Output of a DFT surrogate (not first-principles results).

[ML-r2SCAN+SOC] RbNaMg2Cl6 (C2): r2SCAN Eg w/ SOC = 5.8 eV
[ML-DFT (r2SCAN)] Li6AcN3 (Cc): volume = 12 Å^3/atom